Surrogate-model predictions

{"compound": "polar orthorhombic HfO2", "system": "vacancy-mediated Fe_Hf (V_Hf partner) with charge 0", "method": "ML-estimated r2SCAN", "diffusion barrier [eV]": 2.93}
{"compound": "2H-WSe2", "space_group": "P63/mmc", "system": "B on W's site next to S on Se's site", "method": "ML-HSE06", "binding energy (positive if they attract) (B_W(-2) + S_Se(0) → B_W–S_Se(-2)) [eV]": 0.04}
{"compound": "wurtzite AlN", "system": "Mn_Al substitutional defect as a nearest neighbour of the Sb-on-Al substitution", "method": "ML-HSE06", "complex binding energy for total charge +2 [eV]": 0.15}
{"compound": "zinc-blende InP", "system": "1NN complex of an extra Ni atom between lattice sites with the Cd-on-In substitution", "method": "estimated HSE06", "remark": "shallow levels aren't counted", "+1/0 ionization level above the VBM [eV]": 0.61}
{"compound": "Si", "system": "C(Si) diffusing via V(Si) [-1], diamond-cubic", "method": "ML-r2SCAN", "migration barrier [eV]": 2.63}
{"compound": "monoclinic ZrO2", "system": "Al on Zr's site next to W on Zr's site", "method": "ML-estimated HSE06", "remark": "shallow levels aren't counted", "+2/+1 level relative to the VBM [eV]": 0.53}
{"compound": "hexagonal GeO₂", "system": "vanadium at an interstitial site adjacent to vanadium at an interstitial site", "method": "ML-HSE06", "pair binding energy for n-type limit, E_F = E_c (isolated defects minus complex) [eV]": 1.37}
{"compound": "fluorite CeO2", "system": "nearest-neighbor pair of a copper atom occupying a cerium site and a beryllium atom occupying a cerium site", "method": "ML-HSE06", "remark": "shallow levels aren't counted", "thermodynamic -3/-4 level above the valence band [eV]": 1.94}
{"compound": "zircon (ZrSiO4)", "system": "first-neighbour pair formed by C at an interstitial site and an extra Li atom between lattice sites", "method": "ML-predicted HSE06", "binding energy (positive if they attract) (C_i(+1) + Li_i(+1) → C_i–Li_i(+2)) [eV]": -0.08}
{"compound": "alpha-quartz SiO2", "space_group": "P3221", "system": "nearest-neighbor pair of a Nb_Si substitution and carbon at a silicon site", "method": "ML-predicted HSE06", "remark": "shallow levels aren't counted", "position of the 0/-1 level above the VBM [eV]": 5.6}
{"compound": "InGaZnO4", "space_group": "P2/m", "system": "complex of substitutional niobium on the gallium sublattice and substitutional phosphorus on the oxygen sublattice, an ordered alloy", "method": "estimated HSE06", "binding energy, neutral complex from neutral partners [eV]": 1.94}
{"compound": "tetragonal SrTiO3", "space_group": "I4/mcm", "system": "Ag-on-Sr substitution immediately neighbouring Mg on the Sr sublattice", "method": "ML-HSE06", "remark": "shallow levels aren't counted", "location of ε(0/-1) above the valence band edge [eV]": 0.69}
{"compound": "BN", "space_group": "P63/mmc", "system": "Cr migration by the interstitial mechanism, hexagonal, charge +1", "method": "ML-predicted r2SCAN", "kinetic barrier to long-range diffusion [eV]": 0.35}
{"compound": "zinc-blende AlAs", "system": "nearest-neighbor pair of selenium in place of one arsenic atom and a chlorine atom occupying an arsenic site", "method": "estimated HSE06", "binding energy for E_F pinned at mid-gap [eV]": -0.35}
{"compound": "YF3", "space_group": "Pnma", "system": "interstitial La atoms, q = +3, orthorhombic", "method": "surrogate HSE06", "diffusion barrier [eV]": 2.05}
{"compound": "β-Ga2O3", "space_group": "C2/m", "system": "C_Ga-Mg_Ga complex", "method": "ML-HSE06", "binding energy (positive if they attract) (between neutral defects) [eV]": 4.1}
{"compound": "Si2N2O", "space_group": "Cmc21", "system": "Zr on Si's site next to a vacancy of Si", "method": "ML-estimated HSE06", "fixed-charge binding energy (q = -3) [eV]": 1.26}
{"compound": "diamond", "system": "single Na interstitial adjacent to N at a site normally held by C", "method": "ML-predicted HSE06", "charge-conserving binding energy for N_C(0) + Na_i(+1) → N_C–Na_i(+1) [eV]": 0.83}
{"compound": "CdTe", "space_group": "F-43m", "system": "Si migration by the interstitial mechanism, zinc-blende, charge 0", "method": "ML-predicted r2SCAN", "kinetic barrier to long-range diffusion [eV]": 0.57}
{"compound": "4H-SiC", "system": "O on C's site next to Sn on C's site", "method": "estimated HSE06", "fixed-charge binding energy for O_C(0) + Sn_C(0) → O_C–Sn_C(0) [eV]": 1.39}
{"compound": "α-Al2O3", "system": "Ca on Al's site next to Zn on Al's site", "method": "ML-estimated HSE06", "pair binding energy at total charge -1 [eV]": 0.39}
{"compound": "rock-salt MgO", "system": "La_Mg-Fe_i pair", "method": "ML-estimated HSE06", "energy released by the reaction La_Mg(+1) + Fe_i(0) → La_Mg–Fe_i(+1) [eV]": 0.25}
{"compound": "zinc-blende GaP", "system": "nearest-neighbour pair of Zr at a site normally held by Ga and interstitial Li", "method": "ML-estimated HSE06", "remark": "shallow levels aren't counted", "transition level above valence band (+2/+1) [eV]": 1.42}
{"compound": "β-Si3N4", "system": "nearest-neighbour pair of Si at a site normally held by N and the Br-on-N substitution", "method": "surrogate HSE06", "binding energy at E_F = the conduction band's bottom [eV]": 0.06}